ML estimates for possibly hypothetical materials (not first-principles results):

[ML-r2SCAN] SrHf(BO3)2 [#148]: Δn = 0.118
[ML-HSEsol, of the electrons alone, at long wavelengths] Pr2Si2S7 [#14]: Δn = 0.065
[ML-HSE06] Ba2Ra4AlN5 [#143]: Δn = 0.130
[ML-HSE06] KSrF3 [#221]: Δn = 0.000
[ML-r2SCAN] InNb2F11 [#15]: Δn = 0.042
[ML-HSE06] LaCdO2(O2) [#2]: Δn = 0.196
[ML-HSE06] BaSrNiO3 [#62]: Δn = 0.069
[ML-HSE06] BiCr(SeO3)3 [#19]: Δn = 0.070
[ML-r²SCANh, of the electrons alone, at long wavelengths] KLiZnP2O7 [#14]: Δn = 0.017
[ML-r²SCANh, of the electrons alone, at long wavelengths] RbHg3F7 [#12]: Δn = 0.052
[ML-r²SCAN+U and HSE06] CrInCoF8 [#71]: Δn = 0.017
[ML-r2SCAN] C12H16MgO8 [#14]: Δn = 0.224
[ML-r2SCAN] CaGa2S4 (calcium thiogallate) [#66]: Δn = 0.265
[ML-HSE06] BaSrLaV3O11 [#14]: Δn = 0.050
[ML-HSE06] C20H22AuF6N2O6Sb [#2]: Δn = 0.242
[ML-HSE06] C8H4FeO4 [#13]: Δn = 0.208